Rough figures, taken from calculations and perturbed at random.

The short answer is that the approximate DFT-r2SCAN peak energy of the highest guest-atom jump for vacancy-assisted diffusion of substitutional Si on Ag sites in Ag (silver) is about 0.41 eV.
The approximate DFT-HSE06 value of the peak energy of the highest guest-atom jump for vacancy-assisted diffusion of substitutional N on O sites in BeO (beryllium oxide) (No. 186, wurtzite, -1 charge state) (remark: At the highest saddle the closed shell isn't the lowest electronic state) is about 5.68 eV.
For reference, the approximate DFT-r2SCAN peak energy of the highest guest-atom jump for Y migration by the vacancy mechanism in AlN (P63mc, wurtzite, on Al's site, paired with a vacancy of Al, charge -3) is about 0.57 eV.
Q: What is the approximate DFT-HSE06 peak energy of the highest guest-atom jump for vacancy-assisted diffusion of substitutional In on La sites in La2O3 (lanthanum oxide) (No. 164, hexagonal, -3 charge state)? A: 1.03 eV.
In this work, the peak energy of the highest guest-atom jump for Re migration by the vacancy mechanism in TiSi2 (Fddd, C54, on Ti's site, paired with a vacancy of Ti) (remark: In r2SCAN the search met a form with two or more host atoms on other elements' sites, 1.6 eV under the path's top) at the approximate DFT-r2SCAN level is 5.20 eV.
Turning to vacancy-assisted diffusion of substitutional Sb on As sites in AlAs (aluminum arsenide) (+1 charge state) (remark: The lowest form's or the saddle's largest moves, in the smaller cell and then in HSE06, add up to over 0.8 Å, so HSE06's value is less sure), the approximate DFT-HSE06 peak energy of the highest guest-atom jump amounts to about 2.5 eV.
For reference, the approximate DFT-r2SCAN peak energy of the highest guest-atom jump for vacancy-assisted diffusion of substitutional W on Al sites in Al (aluminum) is about 2.78 eV.
System: vacancy-assisted diffusion of substitutional Sb on As sites in InGaAs2 (No. 115, ordered zinc-blende, +1 charge state); functional: approximate DFT-r2SCAN; peak energy of the highest guest-atom jump: 2.9 eV.
Within approximate DFT-r2SCAN, the peak energy of the highest guest-atom jump for vacancy-assisted diffusion of substitutional B on Ga sites in GaAs (gallium arsenide) (-3 charge state) comes to about 2.62 eV.
Here the peak energy of the highest guest-atom jump for vacancy-assisted diffusion of substitutional W on Ti sites in TiSi2 (titanium disilicide) (No. 70, C54) (remark: In r2SCAN the search met a form with two or more host atoms on other elements' sites, 1.3 eV under the path's top) is given by approximate DFT-r2SCAN as 5.30 eV.
Turning to vacancy-assisted diffusion of substitutional Cu on Mg sites in MgO (magnesium oxide) (-2 charge state, unpaired electrons: 1) (remark: The lowest form has the vacancy as far from the guest as the definition allows, so they may repel, and be kept together only by the definition), the approximate DFT-HSE06 peak energy of the highest guest-atom jump amounts to about 0.8 eV.
